1. CuZn(110)/4H-type SiC(10−10) interface: ML-r2SCAN+rVV10 with HSE06 band edges electron barrier 1.78 eV
2. Ta(110)/Sr-terminated SrSnO3(010) interface: ML-r2SCAN+rVV10 with HSE06 band edges electron barrier -0.26 eV
3. Pt3Sn(111)/Ti-terminated CaTiO3(010) interface: ML-r2SCAN+rVV10 with HSE06 band edges electron barrier 0.89 eV
4. Na(110) on ZrSiO4(101) (zircon structure): ML-r2SCAN+rVV10 with HSE06 band edges electron barrier 1.65 eV
5. Cu(111)/PbO(001) interface: ML-r2SCAN+rVV10 with HSE06 band edges electron barrier 0.68 eV
6. Ti(0001) on ZrO2(210) (polar orthorhombic hafnia structure): ML-r2SCAN+rVV10 with HSE06 band edges electron barrier 1.04 eV
7. AgMg(110) on AlF3(01−12) (rhombohedral trifluoride structure): ML-r2SCAN+rVV10 with HSE06 band edges electron barrier 2.01 eV
8. Ni(111) on SiC(10−10) (4H structure): ML-r2SCAN+rVV10 with HSE06 band edges electron barrier 1.76 eV
9. Al3Sc(111)/LaAlO3(10−10) interface: ML-r2SCAN+rVV10 with HSE06 band edges electron barrier 1.34 eV
10. Zn(0001)/Sr-terminated SrZrO3(101) interface: ML-r2SCAN+rVV10 with HSE06 band edges electron barrier 1.76 eV
11. Bi(0001)/Cu2O(111) interface: ML-r2SCAN+rVV10 with HSE06 band edges electron barrier 0.93 eV
12. AgMg(110)/rutile-type SiO2(100) interface: ML-r2SCAN+rVV10 with HSE06 band edges electron barrier 1.81 eV
13. Zn(0001)/PbF2(110) interface: ML-r2SCAN+rVV10 with HSE06 band edges electron barrier 2.15 eV
14. TiN(001) on LaInO3(010) (orthorhombic perovskite structure): ML-r2SCAN+rVV10 with HSE06 band edges electron barrier 1.00 eV
15. Ag(001)/SrF2(110) interface: ML-r2SCAN+rVV10 with HSE06 band edges electron barrier 4.03 eV
16. Pd(001)/GaN(10−10) interface: ML-r2SCAN+rVV10 with HSE06 band edges electron barrier 1.79 eV